Surrogate-model predictions

crystal; functional; remark; ideal work of separation [J m⁻²]
orthorhombic In4Se3(010) on a cubic BaZrO3(110) substrate; estimated r2SCAN+rVV10; -; 0.64
Ibam Ti6Ge5(010) on Cmcm SnSe(010); estimated r2SCAN+rVV10; this method failed a lab check: work of separation; 1.09
Pnma NiGe(001) on P-6m2 ZrTe(10-11); estimated r2SCAN+rVV10; -; 2.34
trigonal BaMg2P2(0001) on a trigonal GeO2(10-10) substrate; estimated r2SCAN+rVV10; -; 2.45
fluorite-type NiSi2(110) on a hexagonal HfB2(0001) substrate; estimated r2SCAN+rVV10; -; 4.43
cubic Laves phase YPt2(111) on an antifluorite Li2O(111) substrate; estimated r2SCAN+rVV10; this method failed a lab check: work of separation; 1.75
P42/mnm Ti2N(210) on Fm-3m YP(100); estimated r2SCAN+rVV10; -; 2.17
cubic Fe(100) on a cubic CdS(110) substrate; estimated r2SCAN+rVV10; this method failed a lab check: work of separation; 1.51
cubic LaPb3(111) on a cubic Na2S(111) substrate; estimated r2SCAN+rVV10; this method failed a lab check: work of separation; 0.35
Pd(111) bonded to SiC(11−20) (4H type); estimated r2SCAN+rVV10; this method failed its lab check; 3.76
cubic V3Ge(111) on an InSe(0001) (P63/mmc) substrate; estimated r2SCAN+rVV10; this method failed a lab check: work of separation; 2.05
tetragonal FePt(100) on an orthorhombic Y4C5(110) substrate; estimated r2SCAN+rVV10; -; 2.98